These calculated values have been blurred a little, so none is exact

α-quartz GeO2 (P3121), Hf on Ge's site next to P on Ge's site; approximate DFT-HSE06 (remark: the host may rearrange around Hf_Ge–P_Ge(-1); the host may rearrange around P_Ge(-1)); pairing energy for Hf_Ge⁰ + P_Ge⁻ -> (Hf_Ge–P_Ge)⁻ (energy released on pairing) 0.64 eV
zincblende ZnS, (Hᵢ–Al_Zn) defect complex; approximate DFT-HSE06; pairing energy for n-type limit, E_F = E_c (energy released on pairing) 0.86 eV